# Learned estimates of DFT results for materials that may not exist

[ML-DFT-r2SCAN] Mn3(B12H12)Br (space group R-3m): phonon free energy at 1000 K = 4 meV atom⁻¹